# Neural-network predictions

| Crystal | Space group | Functional | Valence spin splitting [meV] |
|---|---|---|---|
| tetragonal Bi1 F8 Pd2 Tl1 | No. 97 | ML-r²SCAN with spin–orbit coupling | 4.67 |
| RbScSnCl6 | P312 | ML-r²SCAN with spin–orbit coupling | 17.72 |
| orthorhombic Al2 Mg1 Te4 | No. 25 | ML-r²SCAN with spin–orbit coupling | 0.00 |
| Ta2OTe4Ag10 | P-1 | ML-r²SCAN with spin–orbit coupling | 0.00 |
| RbNaMgBr4 | P21/m | ML-r²SCAN with spin–orbit coupling | 0.00 |
| monoclinic F2 Li1 Nb1 O2 | No. 7 | ML-r²SCAN with spin–orbit coupling | 0.09 |
| BaSr7Te8O32 | P-1 | ML-r²SCAN with spin–orbit coupling | 0.00 |
| CsMgScI6 | P-31c | ML-r²SCAN with spin–orbit coupling | 0.00 |
| monoclinic Se3 Sr1 Te1 | No. 11 | ML-r²SCAN with spin–orbit coupling | 0.00 |
| monoclinic H16 I1 N1 Ti6 | No. 4 | ML-r²SCAN with spin–orbit coupling | 9.80 |
| tetragonal Ba3 O12 Sr1 Ti4 | No. 107 | ML-r²SCAN with spin–orbit coupling | 0.05 |
| monoclinic C3H8NiNaO6S | No. 14 | ML-r²SCAN with spin–orbit coupling | 0.00 |
| C12H12Br4O2 | C2/c | ML-r²SCAN with spin–orbit coupling | 0.00 |
| orthorhombic Br1 Cl4 K3 O3 Zn1 | No. 62 | ML-r²SCAN with spin–orbit coupling | 0.00 |
| Fr4K2Na3Y3F18 | C2/m | ML-r²SCAN with spin–orbit coupling | 0.00 |
| monoclinic Br5 C1 Pr3 | No. 12 | ML-r²SCAN with spin–orbit coupling | 0.00 |